C12H10ClP3O2Te (No. 2) | ML-r²SCAN+rVV10 | m_e* 4.6 m_e
silver oxide (110)/zinc telluride (110) | ML-r²SCAN+rVV10 with HSE06 band edges | band offset VBM(Ag2O) − VBM(ZnTe) -0.50 eV
Pnma GaO2H(100) on F-43m ZnTe(110) | ML-r²SCAN+rVV10 with HSE06 band edges | band offset VBM(GaO2H) − VBM(ZnTe) -3.57 eV
PtSi on 3C-SiC(001) | ML-r²SCAN with HSE06 band edges (remark: this method failed a lab check) | n-type SBH 0.60 eV